crystal & symmetry & system & method & remark & result \\
\hline
C40 Ge2Ta & - & (11-21) slab & ML-RPBE & - & adsorption energy of atomic hydrogen at the GGA-RPBE level -0.12 eV \\
Ag3As2K3 & R-3m, No. 166 & germanium-for-arsenic substitution & ML-HSE06 & further charges may be stable & E(0/1−) - E_VBM 0.81 eV \\
In & R-3m, No. 166 & dilute Al impurity & ML-r²SCAN+rVV10 & - & heat of solution ΔH_sol from the pure element 0.57 eV \\
glassy Hf0.61In0.18Se0.21 & - & - & ML-r²SCAN with HSE06's shift & a learned potential made the glass; this method failed a lab check & estimated Tauc optical gap 2.38 eV \\
O13P4W & P-1, No. 2 & - & ML-r2SCAN & - & bulk modulus B 29.5 GPa \\
glassy tungsten zirconium boron oxynitride (Zr/(W+Zr+B) = 0.24, B/(W+Zr+B) = 0.13, N/(N+O) = 0.16) & - & - & ML-r²SCAN+rVV10 & a learned potential made the glass & density 5.89 g/cc \\
ordered CaMg0.4Zn0.6O2 & P-4, No. 81 & - & ML-r2SCAN & - & electronic dielectric constant 3.79 \\
Au(001) on AlN(10−10) (wurtzite structure) & - & - & ML-r²SCAN+rVV10 with HSE06 band edges & - & Schottky barrier height for electrons 3.43 eV \\
β-Al0.5In0.25Ga1.25O3/β-Ga1.25Al0.75O3 interface (substrate: β-AlIn0.25Ga0.75O3(010)) & - & - & an ML model of a dielectric-dependent hybrid + spin-orbit coupling & this method failed a lab check & barrier height for holes going from β-Al0.5In0.25Ga1.25O3 to β-Al0.75Ga1.25O3 0.09 eV \\
glassy silicon magnesium yttrium oxynitride (Mg/(Si+Mg+Y) = 0.19, Y/(Si+Mg+Y) = 0.07, N/(N+O) = 0.39) & - & - & ML-HSE06 & a learned potential made the glass & estimated band gap (tail states included) 4.41 eV \\
β-W(110)/tetragonal silver indium sulfide (101) interface & - & - & ML-r²SCAN+rVV10 with HSE06 band edges & this method failed a lab check & Schottky barrier height for electrons 0.16 eV \\
lead zirconate/lanthanum scandate interface (substrate: PbTiO3(001)) & - & - & an ML model of a dielectric-dependent hybrid + spin-orbit coupling & this method failed a lab check & barrier height for electrons going from PbZrO3 to LaScO3 2.12 eV \\